# Predictions of a model fitted to DFT for known or invented materials (not calculations)

According to ML-r²SCAN, ZrRu4 (space group C2/m, #12) has a largest intraband plasma frequency of 5.36 eV.